Source of all values: a machine-learned model estimating the named method's output, not calculations or measurements. Some random noise has been added.

In surrogate r2SCAN, the segregation energy (best interface site versus semiconductor bulk, negative values favour pile-up) associated with one zinc atom in place of a host Si atom at the interface that SiGe(110) forms with ZrGe2 (remark: an idealized interface) is -0.9 eV.
Within the surrogate r2SCAN approximation, the interfacial segregation energy (energy at the preferred interface site, taking the semiconductor interior as zero) for a single nitrogen atom replacing Ge located at the Ge(001)/NiSi boundary (remark: an idealized interface) takes the value -1.9 eV.
Method: surrogate r2SCAN; property: segregation energy (negative when the best interface site is more stable than a site inside the semiconductor); structure: an interstitial lithium atom at the Ni3Ge/Si(110) interface (remark: an idealized interface); value: about -0.8 eV.
The short answer is that the surrogate r2SCAN interfacial work of separation (both surfaces relaxed, impurity retained by the one that binds it more strongly) for Ni(111) in contact with MgGa2O4(001) across an interface containing 9.4 aluminum atoms per square nanometre (remark: not checked against measurements) is about 2.00 J m-2.
For reference, the surrogate HSE06 binding energy Eb for neutral pair from neutral constituents (energy released on pairing) for the Be_Si-Ta_Si associate in zinc-blende SiGe (F-43m, an ordered alloy) is 1.4 eV.
The short answer is that the surrogate HSE06 E_b (positive means attraction) for neutral defects for Zn on Ge's site next to interstitial B in zinc-blende SiGe (F-43m, an ordered alloy) is 2.4 eV.
Using surrogate r2SCAN, we find that the segregation energy (energy change on moving the dopant from inside the semiconductor to its most stable interface site) for a single manganese interstitial at the buried interface of ScTaO4-covered Si(001) (remark: an idealized interface; a learned potential made the glass) is 0.5 eV.
Going by surrogate HSE06, the binding energy Eb for neutral pair from neutral constituents (positive if bound) for a Re–Ag defect pair (Re_Si–Ag_Si) in Si-I should be 0.3 eV.
In surrogate HSE06, the pair binding energy (neutral defects, positive means attraction) associated with a pair made of an interstitial manganese atom and an interstitial tantalum atom in c-BN is 3.4 eV.
For boron at a site normally held by Si at the interface of SiGe(110) with an overlayer of Nb3Au2 (relaxed from COD 1510447) (remark: an idealized interface), we find the surrogate r2SCAN segregation energy (dopant energy at the best interface site minus that inside the semiconductor) to be -1.4 eV.
Property: binding energy (positive if they attract) (between neutral defects); system: S in an interstitial position complexed with an O self-interstitial in C-type yttria; surrogate HSE06 value: 1.6 eV.
The surrogate HSE06 value of the E$_b$ (neutral pair from neutral constituents, energy released on pairing) for the Na–Nb complex (Na$_{\mathrm{i}}$–Nb$_{\mathrm{i}}$) in zincblende GaAs is 0.8 eV.
The entry for interstitial Al next to interstitial Zn in h-BN (P63/mmc) records the surrogate HSE06 binding energy (positive if they attract) (between neutral defects) as about 3.2 eV.
For Cr(110) bonded to C-terminated WC(0001) with 13.0 atoms of boron per square nanometre in between (remark: not checked against measurements), the relaxed work of adhesion at the surrogate r2SCAN level of theory is 4.0 J m-2.
